Properties predicted by machine learning.

With ML-r²SCAN and r²SCAN+rVV10, we obtain for MgCdZn₂Te₄ (I4̄2m, tetragonal) an εs of 9.6.
Calculations on CoTiGeO₅ (P2₁, monoclinic) with ML-r²SCAN+U, with HSE06's ε∞ yield an εs of 16.4.